Read every value below as a machine-learned estimate of what the stated method would give, not as a calculation or measurement. Some random noise has been added.

For a system consisting of a vacancy of O next to interstitial Cu in rhombohedral LaAlO3 (R-3c), the estimated HSE06 binding energy E_b (positive means attraction) for neutral pair from neutral constituents is 3.23 eV.
According to estimated HSE06, the E_bind (> 0 is attractive) for neutral defects for a vacancy of Zn next to Mn on Zn's site in wurtzite ZnO (P63mc) equals about 3.3 eV.
The estimated HSE06 E_bind (neutral defects, isolated defects minus complex) for Cl on O's site next to Si on O's site in tetragonal SrTiO3 (I4/mcm) is 1.0 eV.
The predicted binding energy (positive if they attract) (between neutral defects) for the Br–Fe complex ($\mathrm{Br_{O}}$–$\mathrm{Fe_{i}}$) in theta-aluminum(III) oxide, using estimated HSE06, is -0.5 eV.
The binding energy (cost of moving the two defects far apart, all species neutral) obtained with estimated HSE06 for Mo occupying one W site with the Na-on-W substitution as its nearest neighbour in monolayer WSe2 is about 0.66 eV.
What does estimated HSE06 give for the association energy (positive if bound) for neutral pair from neutral constituents of a Ta–Sc defect pair ($\mathrm{Ta_{i}}$–$\mathrm{Sc_{Mo}}$) in 2H-molybdenum disulfide (P6$_3$/mmc)? 1.7 eV.
Note on a platinum–copper defect pair (Pt(i)–Cu(i)) in rutile GeO2 (P42/mnm): pairing energy (positive = bound) for neutral pair from neutral constituents with estimated HSE06 is 0.69 eV.
